Machine-learning estimates, not calculations

Calculations on the complex formed by C at the S position and Si at the Mo position in molybdenite (molybdenum(IV) sulfide) (P6<sub>3</sub>/mmc) with surrogate HSE yield a pair binding energy for Fermi energy at mid-gap (energy released on pairing) of 0.72 eV. With ML-predicted HSE, we obtain for interstitial Li next to interstitial O in zinc-blende GaP (F-43m) a pair binding energy for neutral pair from neutral constituents (energy released on pairing) of 0.32 eV. Calculations on the complex formed by Sb at the Ga position and Sn at the Ga position in wurtzite gallium(III) nitride with surrogate HSE yield a pair binding energy for Fermi energy at mid-gap (energy released on pairing) of -0.92 eV. With ML-predicted HSE, we obtain for the complex formed by B at a substitutional site and Si at a substitutional site in cubic diamond (carbon) a pair binding energy for Fermi energy at the conduction band edge (energy released on pairing) of -1.37 eV.